Output of a DFT surrogate for possibly hypothetical materials

With ML-r2SCAN, we obtain for amorphous Si33As3Se46Te18 (remark: a learned potential made the glass) an ε(0) of 7.04.

With ML-r2SCAN+U, we obtain for Ba2TiAmO6 (Fm-3m) a conduction-band effective mass of 4.4 m₀.